Surrogate-model predictions

ML-estimated r²SCAN+rVV10 predicts that P42/n Zr3Ge(100) on a Fm-3m NaCl(100) substrate (remark: this method failed a lab check: work of separation) has an ideal work of separation (W_sep) of 0.81 J/m^2.